crystal  method  remark  result
hexagonal K3Sb(0001) grown on monoclinic TaON(100), coincidence cell 2  ML-r²SCAN+rVV10 with HSE06 band edges  -  valence band discontinuity ΔEv (positive if higher in K3Sb) 2.60 eV
tetragonal WO3(001) grown on rhombohedral Ba3V2O8(0001)  ML-r²SCAN+rVV10 with HSE06 band edges  -  valence band discontinuity ΔEv (positive if higher in WO3) -1.70 eV
cubic SrTiO3(110) grown on cubic AgSbF6(110)  ML-r²SCAN+rVV10 with HSE06 band edges  -  valence band discontinuity ΔEv (positive if higher in SrTiO3) 1.35 eV
Fm-3m NaF(100) on R-3c Al2O3(01-12)  ML-r²SCAN+rVV10 with HSE06 band edges  -  valence band discontinuity ΔEv (positive if higher in NaF) -2.99 eV
tetragonal HfSiO4(100) grown on hexagonal TlInS2(0001)  ML-r²SCAN+rVV10 with HSE06 band edges  -  valence band discontinuity ΔEv (positive if higher in HfSiO4) -4.75 eV
Ia-3 Mg3P2(110) on Fm-3m SrO(100), fit 2  ML-r²SCAN+rVV10 with HSE06 band edges  -  valence band discontinuity ΔEv (positive if higher in Mg3P2) 1.77 eV
monoclinic Al2O3(100) grown on orthorhombic Si2N2O(100)  ML-r²SCAN+rVV10 with HSE06 band edges  -  valence band discontinuity ΔEv (positive if higher in Al2O3) 0.73 eV
cubic ScF3(100) grown on cubic Ge(110), coincidence cell 2  ML-r²SCAN+rVV10 with HSE06 band edges  -  valence band discontinuity ΔEv (positive if higher in ScF3) -6.70 eV
trigonal ZrSe2(0001) grown on tetragonal Ga2Te5(101)  ML-r²SCAN+rVV10 with HSE06 band edges  -  valence band discontinuity ΔEv (positive if higher in ZrSe2) -0.34 eV
cubic CdS(111)A grown on tetragonal CuGaS2(103)  ML-r²SCAN+rVV10 with HSE06 band edges  -  valence band discontinuity ΔEv (positive if higher in CdS) -0.94 eV
tetragonal AlInP2(100) [zincblende (110)] grown on trigonal La2O2Se(0001)  ML-r²SCAN+rVV10 with HSE06 band edges  -  valence band discontinuity ΔEv (positive if higher in AlInP2) 0.84 eV
cubic SrTiO3(110) grown on orthorhombic BaBr2(101)  ML-r²SCAN+rVV10 with HSE06 band edges  -  valence band discontinuity ΔEv (positive if higher in SrTiO3) -0.07 eV
P42/mnm SnO2(110) on F-43m MgO(110), fit 2  ML-r²SCAN+rVV10 with HSE06 band edges  -  valence band discontinuity ΔEv (positive if higher in SnO2) -0.33 eV
P4/nmm SmSF(001) on P213 RuGe(100)  ML-r²SCAN+rVV10 with HSE06 band edges  4f levels left out  valence band discontinuity ΔEv (positive if higher in SmSF) -1.84 eV
Cmc21 BaZnF4(010) on P-3m1 MgAl2C2(10-11)  ML-r²SCAN+rVV10 with HSE06 band edges  -  valence band discontinuity ΔEv (positive if higher in BaZnF4) -5.92 eV
cubic Ge(100) grown on orthorhombic Ca2SiO4(100)  ML-r²SCAN+rVV10 with HSE06 band edges  -  valence band discontinuity ΔEv (positive if higher in Ge) 3.55 eV